At the ML-DFT-r2SCAN level, In15Pd9Rh7 in P-62m shows an intraband plasma frequency of 3.93 eV.